Compound; Symmetry; System; Method; Remark; Result
Au4Cu8V3Ti3; P-4m2, #115; -; ML-r2SCAN, quasi-harmonic to first order; -; r²SCAN orientation-averaged coefficient of linear thermal expansion at 300 K 12.2 10⁻⁶/K
Cu3Be2O2N2; R-3m; -; ML-DFT-HSE06; -; estimated band gap Eg 0.19 eV
bilayer of TiOCl; -; -; ML-r2SCAN+rVV10; this method failed a lab check; work of adhesion (Wad) 0.223 J/m2
Os(0001) on CoSi2(111) (fluorite structure); -; -; ML-r2SCAN+rVV10; this method failed a lab check; separation work 4.35 J/m2
Mg4Fe2Sm; I41/a, tetragonal; Fe–Sm exchange defect, charge: 0; ML-DFT-r2SCAN; -; site-exchange energy for two neighboring atoms 2.31 eV
AgFeSc2; P4/mmm, #123; -; ML-DFT-HSE06; -; estimated band gap Eg 0.00 eV
TaCoBa2O6; P-4, #81; evaluated at temperature T = 300 K; ML-DFT-r2SCAN; -; isotope-pure lattice thermal conductivity (LTC) 4.6 W m⁻¹ K⁻¹
Rh4BiMn; Pmmm, #47; -; ML-DFT-r2SCAN; -; Drude plasma energy ħΩ_p 3.40 eV
film of CuAu (101) on ZrO2 (001) (tetragonal zirconia type); -; -; ML-r2SCAN+rVV10; this method failed a lab check; separation work 0.79 J/m2
RuSb on a GaP (100) substrate; -; -; ML-DFT-r2SCAN; -; interfacial energy 0.79 J/m2
RbInSe2O6; Pnma, #62; -; ML-DFT-r2SCAN; without LO-TO splitting; maximum zone-center phonon frequency (no LO-TO splitting) 872 cm-1
Ge/Si0.5Ge0.5 heterostructure grown on Si0.875Ge0.125(110); -; -; ML-HSE06+SOC; this method failed a lab check; ΔEc (second layer relative to the first layer) -0.06 eV